Estimates for ideal, clean interfaces

ML-r2SCAN+rVV10 run on Ba (110)/Y2Si2O7 (110) (remark: this method failed a lab check: a work of adhesion's change between two substrates) finished: interface separation energy = 0.81 J/m²
ML-r2SCAN+rVV10 run on film of Al (100) on In (001) finished: work of separation per unit area = 1.27 J/m²
ML-r2SCAN+rVV10 run on C2/m TaAs2(10-1) on I4/mcm TiSb2(101) finished: work of separation per unit area = 1.62 J/m²
ML-r2SCAN+rVV10 run on Fd-3m C(111) on Pnma LaAsTe(001) finished: work of separation per unit area = 2.01 J/m²
ML-r2SCAN+rVV10 run on film of Cs2TeBr6 (100) on MgS (100) finished: work of separation per unit area = 0.15 J/m²
ML-r2SCAN+rVV10 run on P6/mmm HfB2(10-11) on Fm-3m SrS(100) (remark: this method failed a lab check: work of separation) finished: work of separation per unit area = 0.98 J/m²
ML-r2SCAN+rVV10 run on Pd (001)/MgB-terminated MgB2 (10−14) (remark: this method has passed no lab check, and failed one on pairs that react) finished: interface separation energy = 3.75 J/m²
ML-r2SCAN+rVV10 run on P4/nmm TaMoN(001) on Pnna GeAsSe(001) (remark: this method failed a lab check: work of separation) finished: work of separation per unit area = 0.83 J/m²
ML-r2SCAN+rVV10 run on Fm-3m Ca(100) on I4/mcm Cr5B3(001) finished: work of separation per unit area = 2.85 J/m²
ML-r2SCAN+rVV10 run on film of Pd4S (001) on Nb3Ge (111) finished: work of separation per unit area = 4.58 J/m²
ML-r2SCAN+rVV10 run on I-43d Y2C3(110) on Fm-3m Ir(110) finished: work of separation per unit area = 3.78 J/m²
ML-r2SCAN+rVV10 run on film of Nb (100) on PdGa (100) finished: work of separation per unit area = 3.25 J/m²